Machine-learning estimates, not calculations

Crystal & Functional & Remark & Result \\
\hline
tetragonal CuAl$_2$(101)/tetragonal Hf$_3$Te$_2$(001) & surrogate r²SCAN+rVV10 & - & interface separation energy 0.46 J/m2 \\
P4/mmm TiAl(101) on Cmcm YGe(001) & surrogate r²SCAN+rVV10 & - & interface separation energy 2.21 J/m2 \\
film of W(110) on BaF$_2$(111) & surrogate r²SCAN+rVV10 & this method failed a lab check: a work of adhesion's change between two substrates & work of interfacial separation per unit area 0.73 J/m2 \\
Fm-3m Cu(110) on Pnma Pt2Ge3(100) & surrogate r²SCAN+rVV10 & - & interface separation energy 2.85 J/m2 \\
I4/mmm HfH2(112) on R-3c Fe2O3(10-11) & surrogate r²SCAN+rVV10 & this method failed a lab check: work of separation & interface separation energy 2.76 J/m2 \\
film of Au(111) on polar orthorhombic hafnia-structured HfO$_2$(110) & surrogate r²SCAN+rVV10 & this method failed a lab check: a work of adhesion's change between two substrates & work of interfacial separation per unit area 1.03 J/m2 \\
monoclinic NbAs$_2$(20$\bar{1}$)/hexagonal CdSe(10$\bar{1}$0) & surrogate r²SCAN+rVV10 & this method failed a lab check: work of separation & interface separation energy 0.83 J/m2 \\
monoclinic Ga$_2$Se$_3$(010)/cubic KH(110) & surrogate r²SCAN+rVV10 & - & interface separation energy 1.18 J/m2 \\
Fd-3m MgAl2O4(110) on Pnma GdScO3(100) & surrogate r²SCAN+rVV10 & - & interface separation energy 3.05 J/m2 \\
trigonal TiSe$_2$(0001)/trigonal Ta$_2$C(01$\bar{1}$1) & surrogate r²SCAN+rVV10 & - & interface separation energy 1.48 J/m2 \\
film of Pd(001) on LiTaO$_3$(11$\bar{2}$0) & surrogate r²SCAN+rVV10 & this method failed a lab check: a work of adhesion's change between two substrates & work of interfacial separation per unit area 1.12 J/m2 \\
cubic TbHg(111)/trigonal Pr$_2$O$_2$Se(0001) & surrogate r²SCAN+rVV10 & this method failed a lab check: work of separation & interface separation energy 1.61 J/m2 \\
cubic TiRu(110)/tetragonal ZnSnAs$_2$(110) & surrogate r²SCAN+rVV10 & this method failed a lab check: work of separation & interface separation energy 2.63 J/m2 \\
monoclinic ZrTe$_3$(001)/orthorhombic Nb$_5$B$_6$(010) & surrogate r²SCAN+rVV10 & - & interface separation energy 2.38 J/m2 \\
trigonal Sb$_2$Te(0001)/orthorhombic TaNi$_3$(001) & surrogate r²SCAN+rVV10 & - & interface separation energy 2.38 J/m2 \\
Cmc21 HfGeTe4(010) on F-43m TmNiSb(110) & surrogate r²SCAN+rVV10 & - & interface separation energy 1.01 J/m2 \\